ML-r2SCAN gives Sc3N (#4) a bulk modulus K of 89 GPa.
ML-r2SCAN+U predicts that La2NiGaO6 (#12) has a bulk modulus K of 173 GPa.
ML-r2SCAN+rVV10 gives InGeSb (C2/m) a bulk modulus K of 43.9 GPa.
ML-r2SCAN gives Nb4O9(O2) (P1) a bulk modulus K of 122 GPa.
ML-r2SCAN predicts that Be6PdGe2 (#189) has a bulk modulus K of 115 GPa.
ML-r2SCAN gives ScFeSn (P-62m) a bulk modulus K of 89 GPa.
ML-r2SCAN+U predicts that Na7U5Si4O24 (#2) has a bulk modulus K of 93 GPa.
ML-r2SCAN predicts that Sr2CuSn3Ge4 (#115) has a bulk modulus K of 54 GPa.
ML-r2SCAN gives C5H8BF3N2 (Pna21) a bulk modulus K of 12.0 GPa.
ML-r2SCAN gives La7Sc7Mn7Al6Ge15 (#51) a bulk modulus K of 79 GPa.
ML-r2SCAN gives Gd2W4O15 (#2) a bulk modulus K of 61 GPa.
ML-r2SCAN predicts that Ca6La8In10As3Pd6 (#69) has a bulk modulus K of 58 GPa.